- Y2Cu2Zn (space group Immm): ML-DFT-r2SCAN Debye temperature TD 243 K
- C4H7OTaICl (space group P-1): ML-r2SCAN+rVV10 Debye temperature TD 197 K
- Ba7Al4S13 (space group C2/c): ML-r2SCAN+rVV10 Debye temperature TD 273 K
- Li3GaNi3BiO12 (space group R3m): ML-r2SCAN+U Debye temperature TD 536 K
- Mg2AlN (space group R-3m): ML-DFT-r2SCAN Debye temperature TD 572 K
- mercury(II) bromide (space group Pnna): ML-r2SCAN+rVV10 Debye temperature TD 105 K
- LuInO2(O2) (space group Cm): ML-DFT-r2SCAN Debye temperature TD 396 K
- PdPt4Au4 (space group I4/mmm): ML-DFT-r2SCAN Debye temperature TD 199 K